Estimated by a model fitted to DFT

| compound | method | remark | work of separation [J/m²] |
|---|---|---|---|
| cerium(111) on osmium diboride (110) (ruthenium diboride structure) | estimated r²SCAN+rVV10 | this method has passed no lab check, and failed one on pairs that react | 3.73 |
| Ir(001) on SiC(10−10) (4H structure) | estimated r²SCAN+rVV10 | this method failed its lab check | 4 |
| scandium(0001) on PtCoO2(01−12) (delafossite structure) | estimated r²SCAN+rVV10 | this method has passed no lab check, and failed one on pairs that react | 4.34 |
| MgCu2(110) (Fd-3m) grown on BaNb7O9(001) (P4/mmm) | estimated r²SCAN+rVV10 | - | 1.54 |
| VNi3(101) (I4/mmm) grown on lead zirconate (001) (Pbam) | estimated r²SCAN+rVV10 | this method failed a lab check: work of separation | 2.27 |
| Pm-3m FeCo(110) on C2/m Ni3Sn4(001) | estimated r²SCAN+rVV10 | - | 3.07 |
| trititanium aluminide (0001) (P63/mmc) grown on LaCd(111) (Pm-3m) | estimated r²SCAN+rVV10 | - | 2.56 |
| chromium dioxide (110) (P42/mnm) grown on indium arsenide (110) (F-43m) | estimated r²SCAN+rVV10 | this method failed a lab check: work of separation | 1.3 |
| nickel germanide (001) (Pnma) grown on zirconium silicon sulfide (001) (P4/nmm) | estimated r²SCAN+rVV10 | - | 0.94 |
| P3121 GeO2(10-11) on I4/mmm Sr4As2O(001) | estimated r²SCAN+rVV10 | - | 1.73 |
| molybdenum(110) on niobium disilicide (11−21) (C40 structure) | estimated r²SCAN+rVV10 | this method has passed no lab check, and failed one on pairs that react | 4.44 |
| bismuth(01-12) (R-3m) grown on HfMo2(110) (Fd-3m) | estimated r²SCAN+rVV10 | - | 2.98 |